Properties predicted by machine learning for real and hypothetical materials.

Calculations on Be2Te3Zn in Cc, no. 9 with ML-r2SCAN+rVV10 yield a bulk modulus K of 58 GPa.

Calculations on La2O5Ti in Cmc21, no. 36 with ML-r2SCAN+U yield a bulk modulus K of 113 GPa.

With ML-r2SCAN+rVV10, we obtain for Au3Pt3Te8 in Cmc21, no. 36 a bulk modulus K of 69 GPa.

Calculations on CuMn2Pd9 in P4/mmm, no. 123 with ML-r2SCAN yield a bulk modulus K of 168 GPa.

With ML-r2SCAN+U, we obtain for F4Fe3S2 in C2/m, no. 12 a bulk modulus K of 73 GPa.

Calculations on GaMgSnY in Pmmm, no. 47 with ML-r2SCAN yield a bulk modulus K of 61 GPa.

With ML-r2SCAN, we obtain for NbSb12Sn4Ta3V4 in P4bm, no. 100 a bulk modulus K of 104 GPa.

Calculations on Ag2F12HNa4 in R-3, no. 148 with ML-r2SCAN yield a bulk modulus K of 33.1 GPa.